La6Y6As2S13 (P4mm) / ML-r²SCAN / bulk modulus: 77 GPa
Ca3Cu4Au3 (Pnma) / ML-r²SCAN / estimated band gap: 0.00 eV
Ca2Er2Co2B4Ir5Rh5 (P-3m1), Co_Ca–Ca_Co double antisite, charge: 0 / ML-r²SCAN / energy to exchange two nearby atoms: 2.40 eV
Td-WTe2/1L SnO / ML-r²SCAN+rVV10 / unrelaxed work of separation: 0.20 J/m²
Sr4In2Ga (R-3m) / ML-r²SCAN / estimated band gap: 0.00 eV
K2AsInS4 (R-3m) / ML-HSE06, on the structure from r²SCAN / electronic permittivity in HSE06: 5.88
Pb-terminated PbTiO3(100)–Mo(110) interface / ML-r²SCAN+rVV10 with HSE06 band edges / electron barrier: 0.69 eV
MgAl2O4(001)–Mg(0001) interface / ML-r²SCAN+rVV10 with HSE06 band edges / electron barrier: 2.34 eV